TlLuMo2O8 (Pbcn)
functional: ML-DFT (r2SCAN)
high-frequency dielectric constant: 3.7